Machine-learning estimates for real and hypothetical materials (not first-principles results).

Compound	Symmetry	Case	Theory	Result
Li6AsO5Br	P1	-	ML-r2SCAN shifted to the HSE06 gap	Δn(λ → ∞) 0.0108
ScCo5Ge2	Immm	-	ML-r2SCAN	density ρ 7.54 g cm⁻³
Sc11W12MoO48	P2/m	-	ML-r2SCAN+U	phonon contribution to the Helmholtz free energy (T = 1000 K) -195 meV atom⁻¹
CdScAlS4	Imma	-	ML-r2SCAN	wavenumber of the most intense infrared band 268 cm⁻¹
PdSnS3	Pbam	-	ML-r2SCAN+rVV10	mh* (DOS) 2.07 mₑ
CeCaO3	R-3c	-	ML-r2SCAN	inverse volume compressibility 121 GPa
Ti3Sc6Na14K2O24	P-1	at 300 K	ML-r2SCAN	upper cut-off frequency enclosing 90% of the integrated spectral thermal conductivity κ(ω) 231 cm⁻¹
V2W4TcSi8	I4/mmm	-	ML-r2SCAN	density of states at the Fermi level with spin-orbit coupling 0.359 per eV per atom
RbKO	I4/mmm	-	ML-r2SCAN shifted to the HSE06 gap	real part of the refractive index at 589 nm with the electric field perpendicular to c 1.75
Nb2CaLaO7Br	P4/mmm	-	ML-r2SCAN	second-order elastic constant C12 65 GPa
C16H17ClO6	C2	-	ML-r2SCAN+rVV10	volume 9.26 Å3/atom
Mn2Ca3Na3GeH2Cl13	P-1	-	ML-r2SCAN+rVV10	Js 0.004 T